Estimates, from a fitted model

For each compound: ML-estimated lattice constant c [nm]; ML-estimated thermal conductivity [W/(m K)]; ML-estimated incompressibility [GPa]; ML-estimated Debye temperature [K]; ML-estimated hardness H [GPa]
hexagonal La3GeAgSe7 [P6_3, hexagonal]: 0.617, 0.74, 56, 230, 3.56
hexagonal BaMnF3 [P6_3mc, hexagonal]: 0.956, 2.0, 65, 310, 2.56
rhombohedral Si6AgIr3 [R-3m, rhombohedral]: 1.604, 16, 182, 350, 10.5
Zr3Sr3NaF20 [P63/m]: 0.950, 1.3, 43.6, 320, 2.83
VSiAs [P4/nmm]: 0.739, 9, 141, 540, 7.0
rhombohedral AlZnFeO4 [R-3m, rhombohedral]: 1.234, 7.0, 190, 640, 11.1
hexagonal Co8Ir3Ni2Y3Zn2 [P6/mmm, hexagonal]: 0.662, 15, 153, 320, 6.8
KAsS2 [R-3m]: 1.039, 1.5, 15.1, 190, 0.55